Rough figures, taken from calculations and perturbed at random.

In approximate HSE06 (Ansatz, unrelaxed, k points: 2, spin: True), the n-SBH change associated with Ga for Si in plane 2 (site 4, with 2 Co and 3 Si as neighbours) at a contact of amorphous Co0.50Si0.50 on Si, sample 1 is about 0.09 eV.
If approximate HSE06 + spin-orbit coupling is used for As for Si in plane 1 (site 1, with 4 Si as neighbours) at a contact of amorphous Pt0.50Si0.50 on Si, sample 1, the resulting n-SBH change is about -0.39 eV.
What does approximate PBE0 give for the double acceptor level (-1/-2) above E_v of V_Ga in beta-Ga2O3 (C2/m) (remark: the host may rearrange around v_Ga(-2); v_Ga can rearrange into a lower defect)? 2.38 eV.
System: an amorphous Ti0.62(Si,Ge)0.38 contact to Si0.5Ge0.5 with S replacing Ge at film site 6 (neighbors: 7 Ti + 2 Si, sample 4); functional: approximate HSE06 (VASP, unrelaxed, k points: 2); n-SBH change: about -0.06 eV.
